| Crystal | Symmetry | Case | Method | Remark | Ionization potential [eV] |
|---|---|---|---|---|---|
| Hf3Ba2O8 | C2/m, monoclinic | (100) surface, from the bulk band edges | ML-r²SCAN | - | 3.13 |
| YNO2(SeO3)2 | Cmce | (010) surface, from the bulk band edges | ML-HSE06 | - | 8.85 |
| Tl2TiCl5F | I4mm | (001) surface, from the bulk band edges | ML-r²SCAN | - | 6.91 |
| Mg4MnS5 | C2/m | (10-1) surface, from the bulk band edges | ML-r²SCAN | - | 4.96 |
| ZnTe | P63mc, hexagonal | (10-10) surface, from the bulk band edges | ML-r2SCAN+rVV10 | - | 5.36 |
| Er4BaSi5O17 | P21/m, monoclinic | (10-2) surface, from the bulk band edges | ML-r²SCAN | 4f levels left out | 7.03 |
| SnFeCaF6 | P42nm, tetragonal | (110) surface, from the bulk band edges | ML-r2SCAN+U+rVV10 | - | 5.54 |
| C5H8N2O5 | P-1 | (001) surface, from the bulk band edges | ML-r²SCAN | - | 6.36 |
| Sr2CdB2S6 | C2/m | (001) surface, from the bulk band edges | ML-r²SCAN | - | 5.74 |
| O2PF | Fd-3m | (100) surface, from the bulk band edges | ML-r²SCAN | - | 9.36 |
| ordered AlAs0.5P0.5 | R3m, rhombohedral | (01-12) surface, from the bulk band edges | ML-HSE06 | - | 5.94 |
| SnMg2As4 | Pnma, orthorhombic | (001) surface, from the bulk band edges | ML-HSE06 | - | 4.99 |
| HgAg2GaTiCsTe6 | C2/m, monoclinic | (110) surface, from the bulk band edges | ML-r²SCAN | - | 4.60 |
| Bi2Mg2O5 | P-1, triclinic | (010) surface, from the bulk band edges | ML-HSE06 | - | 5.77 |
| Mg3BN3 | P4/mmm | (111) surface, from the bulk band edges | ML-HSE06 | - | 3.53 |
| Li3TlGa2O6 | Pc | (010) surface, from the bulk band edges | ML-r²SCAN | - | 6.54 |
| AlCuSi2As4 | Pc, monoclinic | (010) surface, from the bulk band edges | ML-HSE06 | - | 5.26 |
| HfF4 | I4/mmm, tetragonal | (001) surface, from the bulk band edges | ML-HSE06 | - | 11.95 |
| Zr2TeS3 | C2/m | (131) surface, from the bulk band edges | ML-HSE06 | - | 5.69 |
| FeGa3O6 | R-3, rhombohedral | (0001) surface, from the bulk band edges | ML-r²SCAN | - | 6.35 |
| YPr2Se5 | Pnma, orthorhombic | (100) surface, from the bulk band edges | ML-r2SCAN+rVV10 | 4f levels left out | 4.87 |
| KAsTe2 | C2 | (21-1) surface, from the bulk band edges | ML-r2SCAN+rVV10 | - | 4.68 |
| Zr2SnGePd2 | P1, triclinic | (10-1) surface, from the bulk band edges | ML-r²SCAN | - | 4.28 |
| Si16C17 | P31m | (2-1-11) surface, from the bulk band edges | ML-r²SCAN | - | 5.72 |
| HfNO4 | C2/m, monoclinic | (10-1) surface, from the bulk band edges | ML-r2SCAN+U | - | 7.20 |
| TaHfYO6 | P21/c, monoclinic | (110) surface, from the bulk band edges | ML-HSE06 | - | 7.71 |
| Fe23O32 | P-4m2 | (112) surface, from the bulk band edges | ML-HSE06 | - | 5.68 |
| ordered In0.75Al0.25As | P-43m, cubic | (210) surface, from the bulk band edges | ML-HSE06 | - | 5.14 |
| Be2Zn3O5 | Pna21, orthorhombic | (010) surface, from the bulk band edges | ML-r²SCAN | - | 6.51 |
| Mn2P2O7 | C2/m, monoclinic | (111) surface, from the bulk band edges | ML-HSE06 | - | 7.19 |
| C13H14Cl2N2Ba | P21/m, monoclinic | (001) surface, from the bulk band edges | ML-r2SCAN+rVV10 | - | 5.92 |